Estimated by a model fitted to DFT

The first-neighbour pair formed by the Li_Zn substitutional defect and one Ti atom in place of a host Ga atom in InGaZnO4 (P2/m) (an ordered alloy) was studied in surrogate HSE06 (remark: shallow levels aren't counted), where its +1/0 thermodynamic level (from VBM) equals 0.2 eV.
Y at a Ga site beside P replacing a N atom in hexagonal GaN was studied in ML-predicted HSE06 (remark: shallow levels aren't counted), where its (+1/0) level measured from the valence band maximum equals 0.42 eV.
Within ML-predicted HSE06, the vanadium interstitial paired with iron at the gallium position in monoclinic Ga2O3 (remark: shallow levels aren't counted) is found to have an E(+2/+1) - E_VBM of 2.78 eV.
Al on Ti's site next to Se on O's site in tetragonal SrTiO3 (I4/mcm) was studied in ML-predicted HSE06 (remark: shallow levels aren't counted), where its transition level above valence band (+6/+5) equals 0.35 eV.
Within estimated HSE06, a nearest-neighbor pair of an extra, interstitial Na atom and a V_C vacancy in diamond (remark: shallow levels aren't counted) is found to have a transition level above valence band (0/-1) of 2.44 eV.
Within surrogate HSE06, a complex of a Ni_Mo substitution and a Mn interstitial in bulk 2H-MoS2 (remark: shallow levels aren't counted) is found to have a +1/0 charge-state transition energy above the VBM of 0.51 eV.
Within ML-predicted HSE06, the Ta_Hf-K_i pair in monoclinic HfO2 (remark: shallow levels aren't counted) is found to have a thermodynamic +1/0 level above the valence band of 4.81 eV.
Within ML-estimated HSE06, the Mo-on-Zr substitution paired with substitutional Sc on the Zr site at nearest-neighbour distance in monoclinic ZrO2 (remark: shallow levels aren't counted) is found to have a transition level above valence band (+1/0) of 2.93 eV.
Within ML-predicted HSE06, the C_Se-F_i complex in bulk 2H-WSe2 (remark: shallow levels aren't counted) is found to have a ε(-1/-2) − E_V of 1.11 eV.
Ag substituting for Sc next to P replacing an O atom in bixbyite Sc2O3 was studied in estimated HSE06 (remark: shallow levels aren't counted), where its transition level above valence band (-1/-3) equals 3.44 eV.
A complex of Al at a Si site and Te in place of one C atom in 4H-SiC was studied in ML-predicted HSE06 (remark: shallow levels aren't counted), where its transition level above valence band (+1/-1) equals 2.86 eV.
Within ML-estimated HSE06, S on the Se site paired with Ta substituting for Zn in cubic ZnSe (remark: shallow levels aren't counted) is found to have a thermodynamic charge transition level (0/-1) from the valence band of 2.31 eV.
Within ML-estimated HSE06, Mg on B's site next to Mo on B's site in h-BN (P63/mmc) (remark: shallow levels aren't counted) is found to have a thermodynamic -1/-2 level above the valence band of 5.44 eV.
Within ML-estimated HSE06, the Sb_Al-Se_N pair in wurtzite AlN (remark: shallow levels aren't counted) is found to have a transition level above valence band (+3/+1) of 2.76 eV.
A nearest-neighbor pair of a Ni_Si substitution and Ge replacing a Si atom in sinoite (Si2N2O) was studied in surrogate HSE06 (remark: shallow levels aren't counted), where its -1/-2 level relative to the VBM equals 3.04 eV.
A single Re atom replacing Si immediately neighbouring the Ti_Si substitutional defect in β-Si3N4 was studied in ML-predicted HSE06 (remark: shallow levels aren't counted), where its transition level above valence band (-1/-2) equals 4.68 eV.
Within ML-estimated HSE06, the first-neighbour pair formed by Ga on the Si sublattice and one N atom in place of a host Si atom in SiGe, ordered as zinc blende (the real alloy is random) (remark: shallow levels aren't counted) is found to have a position of the -1/-2 level above the VBM of 1.01 eV.
A single Zr atom replacing Al as a nearest neighbour of one As atom in place of a host Al atom in alpha-Al2O3 was studied in estimated HSE06 (remark: shallow levels aren't counted), where its transition level above valence band (+1/-1) equals 5.27 eV.
Interstitial Mn next to interstitial O in silicon was studied in ML-HSE06 (remark: shallow levels aren't counted), where its +2/+1 thermodynamic level (from VBM) equals 0.2 eV.
Within ML-estimated HSE06, the nearest-neighbour configuration of Mg occupying one Ge site and the La-on-Ge substitution in rutile GeO2 (remark: shallow levels aren't counted) is found to have a transition level above valence band (+1/0) of 0.58 eV.
Na on Zr's site next to interstitial F in HfZrO4 (Pc) (an ordered alloy) was studied in ML-estimated HSE06 (remark: shallow levels aren't counted), where its energy of the 0/-1 transition above the valence band top equals 1.07 eV.
Within ML-estimated HSE06, the 1NN complex of Mg occupying one Ti site with the La_Ti substitutional defect in anatase TiO2 (I41/amd) (remark: shallow levels aren't counted) is found to have a (+1/0) level measured from the valence band maximum of 0.95 eV.
Within ML-estimated HSE06, a nearest-neighbor pair of a copper atom at an interstitial site and calcium in place of one silicon atom in α-quartz SiO2 (P3221) (remark: shallow levels aren't counted) is found to have a E(0/-1) − E_VBM of 2.84 eV.
Within ML-HSE06, a vacancy of O next to a vacancy of O in periclase (MgO) (remark: shallow levels aren't counted) is found to have a thermodynamic charge transition level (+3/+2) from the valence band of 2.14 eV.